Surrogate-model predictions

Formula & Space group & Case & Theory & Remark & Result \\
\hline
monoclinic HfO2 & P21/c & Y substituting for Hf next to a V_Hf vacancy & surrogate HSE06 & shallow levels aren't counted & thermodynamic 0/-1 level above the valence band 1.11 eV \\
alpha-Al2O3 & - & one Y atom in place of a host Al atom as a nearest neighbour of interstitial Al & surrogate HSE06 & shallow levels aren't counted & energy of the +2/+1 transition above the valence band top 5.93 eV \\